Surrogate-model predictions

| Formula | Theory | Remark | Work of separation [J/m²] |
|---|---|---|---|
| Re(101̄1) (P6₃/mmc)/Ba₃P₂O₈(0001) (R3̄m) | ML-predicted r2SCAN+rVV10 | this method failed a lab check: work of separation | 0.8 |
| Sr₂Ge(001) (Pnma)/LaBO₃(100) (Pnma) | ML-predicted r2SCAN+rVV10 | - | 1.4 |
| MoO₂(100) (P4₂/mnm)/TiIr₃(111) (Pm3̄m) | ML-predicted r2SCAN+rVV10 | - | 2.8 |
| NbAs(103) (I4₁md)/V₃Sb(100) (Pm3̄n) | ML-predicted r2SCAN+rVV10 | - | 3 |